Approximate values: calculated results with some random noise added.

For the (Ca_Ga–N_O) defect complex in beta-Ga2O3, we find the approximate HSE06 complex binding energy for neutral pair from neutral constituents (positive means attraction) to be 1.08 eV.
Our approximate r²SCAN estimate of the vacancy formation energy for migration of the Ge_Nb–V_Nb pair in Nb (Im-3m, bcc) is about 3.0 eV.
With the approximate HSE06 (VASP, unrelaxed, k points: 2, spin orbit: False) functional, the ΦBn shift for substitutional Sb on Si site 2 (2 Ti and 2 Si neighbors) in layer 1 of the a-Ti0.50Si0.50/Si interface (sample 10) works out to about -0.3 eV.
Within approximate r²SCAN, the barrier height for holes going from InAs to GaSb for the InAs/GaSb(001) interface comes to about -0.51 eV.
With exchange and correlation described by approximate r²SCAN+rVV10 with HSE06 band edges, the barrier height for electrons going from PbI2 to MoTeSe for MoTeSe/PbI2 bilayer is 0.27 eV.
The ideal work of separation (W_sep) for Fm-3m Pt (111) on top of Fm-3m MnS (100) (remark: this method failed a lab check: work of separation), according to approximate r²SCAN+rVV10, is 2.08 J m⁻².
System: PtSeS on GaSe; functional: approximate r²SCAN+rVV10 with HSE06 band edges; barrier height for electrons going from GaSe to PtSeS: -1.3 eV.
Applied to Li (interstitial) at the boundary between the Si0.5Ge0.5 layer and the underlying Si(110) (areal density 1.19 × 10¹⁴ cm⁻²) (remark: the alloy is an ordered stand-in), approximate HSE06 gives the solute segregation energy ΔE_seg referenced to a bulk-like site in Si as -0.08 eV.
If approximate r²SCAN is used for migration of the Mn_Ta–V_Ta pair in Ta (Im-3m, bcc), the resulting ΔEm for 3D migration is 1.45 eV.
The approximate HSE06 result for the charge-state transition level (2+/0) referenced to the VBM of the (C_Al–H_i) defect complex in α-Al2O3 (remark: C_Al–H_i(+2) may not be converged) is 3.27 eV.
If you need the highest saddle-point energy for solute jumps for Ti migration by the vacancy mechanism in CoSi2 (Fm-3m, fluorite-type, on Co's site, paired with a vacancy of Co), approximate r²SCAN gives about 2.06 eV.
Evaluating the complex binding energy for neutral pair from neutral constituents (positive means attraction) for the (B_Si–P_Si) defect complex in hafnon (HfSiO4) with approximate HSE06 gives about 5.69 eV.
At the approximate HSE06 level, the complex binding energy for EF at the VBM (positive means attraction) for the (As_Ge–Sb_Ge) defect complex in Ge-I is about -0.42 eV.
We consider In in place of Ge or Si at the interface of Si0.75Ge0.25 on Si(110) (0.6×10¹⁴ per cm²) (remark: the alloy is an ordered stand-in), for which the approximate r²SCAN solute segregation energy ΔE_seg referenced to a bulk-like site in Si is about -0.1 eV.
We consider the Te-on-As substitutional defect at the interface of Al0.25Ga0.75As on (001)-oriented GaAs (areal density 1.56 × 10¹⁴ cm⁻²), for which the approximate r²SCAN segregation energy from bulk Al0.25Ga0.75As is 0.0 eV.
For the ΔEm for 3D migration of Sb hopping between interstitial positions in LaAlO3 (R-3c, rhombohedral, triply positive), approximate r²SCAN yields about 1.85 eV.
